Machine-learning estimates, not calculations

ML-estimated HSE06 predicts that Ba on Zn's site next to N on S's site in zinc-blende ZnS in F-43m (remark: shallow levels aren't counted) has a E_C − ε(0/-1) of 2.85 eV.
ML-HSE06 gives Y on the Si site paired with a Si vacancy, q = +1 in SiC (3C) a rate-limiting migration barrier of 6.64 eV.
surrogate HSE06 predicts that a complex of Be in place of one Si atom and a F atom at an interstitial site in α-quartz SiO2 has a binding energy with the Fermi level at the valence band's top of 1.44 eV.
surrogate r2SCAN predicts that the As interstitial with charge +5 in monoclinic HfO2 has a rate-limiting migration barrier of 2.84 eV.
ML-estimated hybrid DFT (HSE06) gives a vanadium interstitial defect neighboring a Be interstitial defect in zinc-blende AlAs in F-43m, No. 216 an Eb for EF at the VBM (isolated defects minus complex) of -1.14 eV.
ML-r2SCAN gives Mo migration by the vacancy mechanism in AlN in P63mc (wurtzite, on Al's site, paired with a vacancy of Al, charge -2) an activation energy for migration of 2.95 eV.
estimated HSE06 predicts that Si at a site normally held by B as a nearest neighbour of interstitial Na in bulk hexagonal BN has a reaction energy gain for Si_B(-1) + Na_i(+1) → Si_B–Na_i(0) of 2.11 eV.
ML-HSE06 predicts that the C_Y-Zr_Y complex in cubic Y2O3 in Ia-3 has a pair binding energy at total charge +3 of 0.14 eV.
ML-predicted HSE06 predicts that the Ca_Mg-Ge_Mg complex in rock-salt MgO has a binding energy associated with Ca_Mg(0) + Ge_Mg(-2) → Ca_Mg–Ge_Mg(-2) of 0.25 eV.
ML-predicted HSE06 gives Fe on Zr's site next to W on Zr's site in monoclinic ZrO2 a binding energy of the pair in charge state +2 of 0.2 eV.
ML-estimated HSE06 gives a K_i interstitial paired with an O interstitial in crystalline InGaZnO4, with Ga and Zn ordered in rows an association energy for K_i(+1) + O_i(-2) → K_i–O_i(-1) of 1.28 eV.
surrogate HSE06 gives a single H interstitial with the Co interstitial as its nearest neighbour in silicon (remark: shallow levels aren't counted) a +2/0 charge-state transition energy above the VBM of 0.06 eV.
ML-predicted HSE06 predicts that an Ag_Ga substitution next to a chromium interstitial in wurtzite GaN in P63mc has a pair binding energy (Ag_Ga(-2) + Cr_i(+1) → Ag_Ga–Cr_i(-1)) of 1.74 eV.
ML-predicted HSE06 predicts that a complex of substitutional C on the O sublattice and a Sn atom occupying a Ge site in rutile GeO2 (remark: shallow levels aren't counted) has a location of ε(+6/+4) above the valence band edge of 0.46 eV.
ML-HSE06 gives Sn substituting for Al paired with a F_i interstitial in theta-Al2O3 in C2/m a pair binding energy (Sn_Al(-1) + F_i(-1) → Sn_Al–F_i(-2)) of 0.07 eV.
ML-estimated HSE06 gives a complex of Al substituting for Ga and substitutional Cd on the Ga site at nearest-neighbour separation in β-Ga2O3 a binding energy (Fermi level at the conduction band's bottom) of 0.05 eV.